According to ML-r²SCAN with HSE06's shift, amorphous Ta65Si18Ti12Ga5 oxide (remark: a learned potential made the glass; this method failed a lab check) has a n (λ = 633 nm) of 1.995.